Estimates for ideal, clean interfaces

We ran ML-predicted r2SCAN+rVV10 on cubic ZrRu(100) grown on cubic LaRh2(111) and found that its work of separation is 3.2 J m-2. When tetragonal TaAs(103) grown on hcp Lu(10-10) is calculated with ML-predicted r2SCAN+rVV10, the work of separation is 3 J m-2. We ran ML-predicted r2SCAN+rVV10 on a Ca(001) coating on B-terminated MoB2(0001) (remark: this method has passed no lab check, and failed one on pairs that react) and found that its work of separation is 3 J m-2. When P3121 IrGe4(10-11) on Pm-3m VTc(110) is calculated with ML-predicted r2SCAN+rVV10, the work of separation is 3.5 J m-2. We ran ML-predicted r2SCAN+rVV10 on scheelite-type SrZnF4(001) grown on rhombohedral NaTmS2(10-14) and found that its work of separation is 1.1 J m-2. We ran ML-predicted r2SCAN+rVV10 on hexagonal YCu5(0001) grown on hexagonal Co(0001) and found that its work of separation is 3.7 J m-2. We ran ML-predicted r2SCAN+rVV10 on a Ce(111) coating on NiSi(011) (remark: this method has passed no lab check, and failed one on pairs that react) and found that its work of separation is 3.3 J m-2. We ran ML-predicted r2SCAN+rVV10 on cubic HoTe(100) grown on 4H SiC(10-10) (remark: this method failed a lab check: work of separation) and found that its work of separation is 2 J m-2.